Q: What does ML-r2SCAN+rVV10 give for amorphous Zn0.67In0.23W0.1O1.32 (remark: a learned potential made the glass)?
A: The formation energy is -1.73 eV atom⁻¹.

Task: estimate the ML-r2SCAN+rVV10 result for amorphous Sc0.1C0.59O0.06H0.25 (2.649 g/cc) (remark: a learned potential made the glass).
Answer: formation energy -0.05 eV atom⁻¹

Q: What does ML-r2SCAN+rVV10 give for amorphous Mg0.48In0.22Si0.15Zn0.15O1.26 (remark: a learned potential made the glass)?
A: The formation energy is -2.46 eV atom⁻¹.

Task: estimate the ML-r2SCAN result for amorphous Fe0.47Co0.25Ta0.03B0.25 (remark: a learned potential made the glass).
Answer: formation energy -0.01 eV atom⁻¹

Task: estimate the ML-r2SCAN+rVV10 result for amorphous Ge0.36Si0.21Te0.43 (remark: a learned potential made the glass).
Answer: formation energy 0.09 eV atom⁻¹

Q: What does ML-r2SCAN+rVV10 give for amorphous phosphorus strontium silicon titanium oxynitride (Sr/(P+Sr+Si+Ti) = 0.29, Si/(P+Sr+Si+Ti) = 0.05, Ti/(P+Sr+Si+Ti) = 0.04, N/(N+O) = 0.11) (remark: a learned potential made the glass)?
A: The formation energy is -2.65 eV atom⁻¹.

Q: What does ML-r2SCAN+rVV10 give for amorphous In0.13Ge0.32Te0.22Se0.33 (remark: a learned potential made the glass)?
A: The formation energy is -0.18 eV atom⁻¹.

Q: What does ML-r2SCAN give for amorphous Y0.6Ta0.27Si0.13 (remark: a learned potential made the glass)?
A: The formation energy is 0.02 eV atom⁻¹.

Q: What does ML-r2SCAN+rVV10 give for amorphous In0.64Ga0.22Ge0.14O1.57 (remark: a learned potential made the glass)?
A: The formation energy is -1.82 eV atom⁻¹.

Q: What does ML-r2SCAN+rVV10 give for amorphous Si48Zr44Ge8 oxide (remark: a learned potential made the glass)?
A: The formation energy is -3.13 eV atom⁻¹.

Q: What does ML-r2SCAN+rVV10 give for amorphous Ge0.31Si0.39Se0.3 (remark: a learned potential made the glass)?
A: The formation energy is -0.03 eV atom⁻¹.

Q: What does ML-r2SCAN+rVV10 give for amorphous Hf0.18Te0.31Se0.24S0.27 (remark: a learned potential made the glass)?
A: The formation energy is -0.59 eV atom⁻¹.